Machine-learning estimates for real and hypothetical materials (not calculations)

* glassy 65.8TeO₂–30.9Nb₂O₅–3.4Al₂O₃ (mol%): ML-r2SCAN with HSE06's shift (remark: a learned potential made the glass; this method failed a lab check) estimated E_Tauc 3.72 eV
* glassy 32.4SnO₂–15.6Nb₂O₅–26.6MgO–25.4HfO₂ (mol%): ML-r2SCAN with HSE06's shift (remark: a learned potential made the glass; this method failed a lab check) estimated E_Tauc 4.19 eV